Surrogate-model predictions (not first-principles results):

compound, symmetry, method, reflectance trough wavelength [nm]
trigonal SrAuGaSi2, P3m1, ML-r²SCAN, 568
orthorhombic TmZnAg, Pnma, ML-r²SCAN, 423
tetragonal La3Mg4P4O2, I4/mmm, ML-r²SCAN, 605
cubic Cr3AlC, Pm-3m, ML-r²SCAN, 496
trigonal Al2Co3Sb, P-3m1, ML-r²SCAN, 558
trigonal In2Mo3W3S6, P-3m1, ML-r²SCAN, 553
monoclinic SrGa2, C2/c, ML-r²SCAN, 609
CaPtGe3, I4mm, ML-r²SCAN, 571
monoclinic Ag5TeSe6, C2/m, ML-r²SCAN, 535
Ba2AgAs4Ge3, P-4m2, ML-r²SCAN, 573
monoclinic Ca4NPt, P2/m, ML-r2SCAN+rVV10, 459
hexagonal SrMgZrGa, P63/mmc, ML-r²SCAN, 538
tetragonal La2AgGa10, I4/mmm, ML-r²SCAN, 526
rhombohedral La8RhZr3Au3, R-3m, ML-r²SCAN, 535
orthorhombic Ti5Ir6Zn, Immm, ML-r²SCAN, 546
SrCd2Ga4Ge5Pt3, Cmcm, ML-r²SCAN, 576
orthorhombic ZrNiAl2, Cmcm, ML-r²SCAN, 433
tetragonal TiPd4ZnLi2, P4/mmm, ML-r²SCAN, 577
tetragonal FePdIrZn, I-4m2, ML-r²SCAN, 582
YPdSn, P-62m, ML-r²SCAN, 479
Sc16Ni10AsIr3, P-3, ML-r²SCAN, 493
tetragonal ScCu5Al4, P4/mmm, ML-r²SCAN, 567
tetragonal Sr2Au4GeAl3, P-4m2, ML-r²SCAN, 626
orthorhombic HfGe5, Cmmm, ML-r²SCAN, 515
tetragonal Y2Cu3GaAl4, P-4m2, ML-r²SCAN, 582
orthorhombic Sc2CdCu4Pt4, Amm2, ML-r²SCAN, 513
ErCu4Zn, F-43m, ML-r²SCAN, 495
ScTiCu4In2, P4/mmm, ML-r²SCAN, 481
orthorhombic Ta3Mg13, Amm2, ML-r²SCAN, 502
hexagonal SnNbTe2, P-6m2, ML-r2SCAN+rVV10, 522
monoclinic TiMoMn4, C2, ML-r²SCAN, 466
orthorhombic Y2Ir2Ga, Immm, ML-r²SCAN, 500